Surrogate-model predictions

estimated hybrid DFT (HSE06) run on bixbyite yttrium oxide, pair made of a Mg-on-Y substitution and a C-on-O substitution (MgY–CO) (remark: shallow levels aren't counted) finished: (-/2-) double acceptor level above the valence band = 3.96 eV
estimated hybrid DFT (HSE06) run on A-lanthanum oxide, pair made of N at an interstitial site and a Ti-on-La substitution (N_i–Ti_La) (remark: shallow levels aren't counted) finished: (0/-) acceptor level above the valence band = 4.01 eV
ML-predicted hybrid DFT (HSE06) run on α-Al2O3 (space group R-3c), Ge on Al's site next to Sn on Al's site (remark: shallow levels aren't counted) finished: (0/2-) transition level above the valence band = 6.16 eV
ML-predicted hybrid DFT (HSE06) run on HfO2 (space group Pca21), Li on Hf's site next to Sc on Hf's site (remark: shallow levels aren't counted) finished: (-/2-) double acceptor level above the valence band = 1.46 eV
ML-hybrid DFT (HSE06) run on ordered Hf0.5Zr0.5O2 (space group Pc, No. 7), pair made of a missing O atom and a Ta-on-Zr substitution (VO–TaZr), atomically ordered alloy (remark: shallow levels aren't counted) finished: (+/0) donor level above the valence band = 4.55 eV
ML-estimated hybrid DFT (HSE06) run on baddeleyite (zirconia), pair made of an In-on-Zr substitution and a Ba-on-Zr substitution (InZr–BaZr) (remark: shallow levels aren't counted) finished: (-/3-) transition level above the valence band = 2.05 eV
estimated hybrid DFT (HSE06) run on wurtzite gallium nitride (space group P63mc, No. 186), pair made of a N self-interstitial and a missing Ga atom (N_i–v_Ga) (remark: shallow levels aren't counted) finished: (2+/+) double donor level above the valence band = 0.73 eV
estimated hybrid DFT (HSE06) run on hexagonal boron nitride, pair made of a missing B atom and a Mg-on-B substitution (VB–MgB) (remark: shallow levels aren't counted) finished: (0/-) acceptor level above the valence band = 2.28 eV
ML-estimated hybrid DFT (HSE06) run on silicon-I, pair made of a substitutional Sn impurity and a substitutional Pd impurity (SnSi–PdSi) (remark: shallow levels aren't counted) finished: (+/0) donor level above the valence band = 0.36 eV
surrogate hybrid DFT (HSE06) run on ZB gallium arsenide, pair made of Li at an interstitial site and a Ge-on-Ga substitution (Li_i–Ge_Ga) (remark: shallow levels aren't counted) finished: (2+/0) transition level above the valence band = 1.21 eV
estimated hybrid DFT (HSE06) run on alpha-quartz silica (space group P3221, No. 154), pair made of N at an interstitial site and an Y-on-Si substitution (N_i–Y_Si) (remark: shallow levels aren't counted) finished: (0/-) acceptor level above the valence band = 4.17 eV
estimated hybrid DFT (HSE06) run on C (space group Fd-3m), Ag on C's site next to B on C's site (remark: shallow levels aren't counted) finished: (2-/3-) triple acceptor level above the valence band = 4.73 eV
surrogate hybrid DFT (HSE06) run on beta-gallium oxide (space group C2/m, No. 12), pair made of F at an interstitial site and a missing Ga atom (F_i–v_Ga) (remark: shallow levels aren't counted) finished: (2-/4-) transition level above the valence band = 2.81 eV
estimated hybrid DFT (HSE06) run on rhombohedral lanthanum aluminate, pair made of an Y-on-Al substitution and a Sc-on-Al substitution (YAl–ScAl) (remark: shallow levels aren't counted) finished: (+/0) donor level above the valence band = 0.3 eV
surrogate hybrid DFT (HSE06) run on MgO (magnesium oxide) (space group Fm-3m, No. 225), pair made of K at an interstitial site and Cu at an interstitial site (K_i–Cu_i) (remark: shallow levels aren't counted) finished: (4+/3+) transition level above the valence band = 0.01 eV
ML-predicted hybrid DFT (HSE06) run on cuprite (cuprous oxide), pair made of Ni at an interstitial site and a C-on-Cu substitution (Ni_i–C_Cu) (remark: shallow levels aren't counted) finished: (2+/+) double donor level above the valence band = 0.1 eV